Values estimated by a neural network for materials that may not exist (not first-principles results)

the junction between La0.5Y0.5Sc0.75Lu0.25O3 and NaTa0.25Sb0.75O3 on a (001) SrZrO3 substrate was studied in an ML model of a dielectric-dependent hybrid + spin-orbit coupling (remark: this method failed a lab check), where its CBM of NaTa0.25Sb0.75O3 relative to La0.5Y0.5Sc0.75Lu0.25O3 equals -3.41 eV.